Values estimated by a neural network for real and hypothetical materials

crystal  theory  remark  static dielectric constant
amorphous Ta70Ti26Nd4 oxide  ML-DFT (r2SCAN)  a learned potential made the glass  21.3
indium-germanium-tellurium-selenium glass (6 at.% In, 7 at.% Ge, 10 at.% Te and 77 at.% Se)  ML-DFT (r2SCAN)  a learned potential made the glass  12.8
Si<sub>21.2</sub>Mg<sub>17.1</sub>B<sub>2.4</sub>O<sub>51.6</sub>N<sub>7.7</sub> glass  ML-DFT (r2SCAN)  a learned potential made the glass  7.11
amorphous Pd50Sn29Ge21 oxide  ML-DFT (r2SCAN)  a learned potential made the glass  13.3
Zr<sub>23.2</sub>La<sub>6.3</sub>Lu<sub>4.2</sub>Ge<sub>1.4</sub>O<sub>64.9</sub> glass  ML-DFT (r2SCAN)  a learned potential made the glass  22.3
amorphous Ga63Mg37 oxide  ML-DFT (r2SCAN)  a learned potential made the glass  10.8
Hf<sub>34.7</sub>B<sub>1.8</sub>O<sub>46.4</sub>N<sub>17.1</sub> glass  ML-DFT (r2SCAN)  a learned potential made the glass  21.9
amorphous Si67N26B7 oxide  ML-DFT (r2SCAN)  a learned potential made the glass  4.43
Si<sub>30.7</sub>B<sub>9.3</sub>Ca<sub>2.1</sub>O<sub>19.1</sub>N<sub>38.8</sub> glass  ML-DFT (r2SCAN)  a learned potential made the glass  7.03
indium-silicon-tellurium glass (11 at.% In, 38 at.% Si and 51 at.% Te)  ML-DFT (r2SCAN)  a learned potential made the glass  14.2
non-crystalline zirconium lanthanum tantalum aluminum oxide (Zr0.29La0.25Ta0.23Al0.23O1.875)  ML-DFT (r2SCAN)  a learned potential made the glass  19.7
amorphous Al48Nb36Ti16 oxide  ML-DFT (r2SCAN)  a learned potential made the glass  16.1
Al<sub>20.2</sub>Y<sub>13.2</sub>Si<sub>5.4</sub>O<sub>61.1</sub> glass  ML-DFT (r2SCAN)  a learned potential made the glass  11.0
Ti<sub>15.6</sub>Hf<sub>11.1</sub>La<sub>8</sub>O<sub>65.3</sub> glass  ML-DFT (r2SCAN)  a learned potential made the glass  24.0
amorphous Al66H16N14Mo4 at 2.071 g/cm³  ML-DFT (r2SCAN)  a learned potential made the glass  13.2
Y<sub>20.2</sub>Si<sub>16.5</sub>O<sub>63.3</sub> glass  ML-DFT (r2SCAN)  a learned potential made the glass  11.7